Values estimated by a neural network (not first-principles results)

With ML-HSE06, we obtain for BaCoIO6 in P312 a predicted Eg^dir of 4.21 eV.
Calculations on the junction between AlP and HgxMg1−xS (x = 0.3125), coherently strained to (001)-oriented GaSb with ML-HSE06 with spin–orbit coupling yield a predicted band gap of Hg0.3125Mg0.6875S of 1.95 eV.